Surrogate-model predictions (not simulated directly)

With ML-r²SCAN with HSE06 band edges, we obtain for O on V's site in InVO4 (C2/c) (in the growth that favours it most) (remark: further charges may be stable) a formation energy with the Fermi level at midgap of 6.21 eV.
Calculations on In on P's site in Mg2Sn2AsP3 (C2) (in the growth that favours it most) with ML-r²SCAN with HSE06 band edges (remark: further charges may be stable) yield a formation energy with the Fermi level at midgap of 2.53 eV.